Output of a DFT surrogate for materials that may not exist.

| compound | symmetry | system | method | remark | result |
|---|---|---|---|---|---|
| α-Th(111) covered by trigonal Ti2O(01-11) | - | - | ML-r²SCAN+rVV10 | this method failed a lab check | separation work 2.50 J/m^2 |
| α-FeSi2/InAlP2(110) stack | - | - | ML-r2SCAN meta-GGA | - | specific interfacial energy 1.76 J/m^2 |
| VTe4I (2L) | - | - | ML-r²SCAN+rVV10 | this method failed a lab check | interfacial work of separation 0.289 J/m^2 |
| InCuOS3 | P212121 | (010) surface, from the bulk band edges | ML-HSE06 hybrid DFT | - | VBM depth below vacuum 6.38 eV |
| SiCoPtPb | F-43m | - | ML-r2SCAN meta-GGA | - | enthalpy of formation -0.07 eV/atom |
| P-43n Ag3PO4(110) on I-43d Bi4Ge3O12(100), fit 2 | - | - | ML-r²SCAN+rVV10 with HSE06 band edges | - | valence band step from Bi4Ge3O12 to Ag3PO4 1.12 eV |
| Hf2ZrSc4MnFe5B6 | Immm | - | ML-r2SCAN meta-GGA | - | shear modulus G 100 GPa |
| Zn4Pd3Mg2 | C2/m | - | ML-r2SCAN meta-GGA | - | predicted bandgap energy 0.00 eV |
| amorphous Ti0.8La0.2O1.5 on 4H-SiC | - | - | ML-r²SCAN with hybrid band edges | a learned potential made the glass; this method failed a lab check | conduction band discontinuity (Ti0.8La0.2O1.5 minus 4H-SiC) -0.41 eV |
| MoCrSi4 | Cmmm | (010) surface | ML-r2SCAN meta-GGA | - | r²SCAN ΔE_ads(O) -0.86 eV |
| Ga2CaMgSi2N6 | P4mm | - | ML-r2SCAN meta-GGA | - | predicted bandgap energy 2.62 eV |
| Sc6GeAs3P2 | C2/m | - | ML-r2SCAN meta-GGA | - | predicted bandgap energy 0.00 eV |
| 47.9HfO2·45.7ZrO2·6.4Ta2O5 glass | - | - | ML-r²SCAN+rVV10 | a learned potential made the glass | elastic modulus (E) 139 GPa |
| PtZnBa3O6 | R-3c | Ba–Zn exchange defect, charge: 0 | ML-r2SCAN meta-GGA | - | formation energy of a close antisite pair 3.02 eV |
| PtRuMo2SrO8 | Imm2 | - | ML-r2SCAN meta-GGA | - | enthalpy of formation -1.89 eV/atom |
| Y2SrS4 | Pnma | - | ML-r²SCAN, without spin-orbit coupling, over all directions | - | effective mass of electrons 0.57 m_e |